Estimates from a network trained on simulations for possibly hypothetical materials (not first-principles results).

We ran ML-DFT-PBEsol on hexagonal Re$_7$CN$_2$ [P-6m2] and found that its Young's modulus is 593 GPa.
When tetragonal Nb$_3$Ge$_2$ [P4/mbm] is calculated with ML-DFT (r2SCAN), the bulk modulus is 185 GPa.
We ran ML-r2SCAN+rVV10 on Rh(111) on PtSi(111) (MnP structure) (remark: this method failed a lab check) and found that its adhesion energy W$_{ad}$ (capped at twice the metal's surface energy) is 3.91 J m-2.
We ran ML-DFT (r2SCAN) on monoclinic Ba$_8$IrPt$_2$ [C2/m] and found that its elastic stiffness constant C$_{13}$ is 8 GPa.
When orthorhombic Zr$_3$MoN$_6$ [Cmc2$_1$] is calculated with ML-DFT (r2SCAN), the maximum longitudinal piezoelectric strain constant is 2.3 pC/N.
We ran ML-DFT (r2SCAN) on rhombohedral CaScZrIr$_2$ [R32] and found that its N(E$_F$) is 0.543 per eV per atom.
We ran ML-r2SCAN+SOC on triclinic TaCdFeP$_2$O$_{10}$ [P-1] and found that its r2SCAN band gap with spin-orbit coupling is 2.15 eV.
We ran ML-DFT (r2SCAN) on orthorhombic SbCuSn [Imm2] and found that its bandwidth of hyperbolic dispersion is 0.000 eV.
We ran ML-r2SCAN+rVV10 on orthorhombic YMgInSe$_4$ [Imma] and found that its κ$_{ph}$,min is 0.534 W/mK.
When Sr2CaSO6 [Fm-3m] is calculated with ML-hybrid DFT (HSE06), the predicted smallest direct gap including spin–orbit coupling (SOC) is 5.62 eV.
When MgPS3F [R-3] is calculated with ML-r2SCAN+rVV10, the predicted smallest direct gap including spin–orbit coupling (SOC) is 3.03 eV.
When tetragonal Ta$_2$P [I4/mmm] is calculated with ML-DFT (r2SCAN), the imaginary dielectric function ε$_2$ (interband only) at 0.75 eV is 38.9.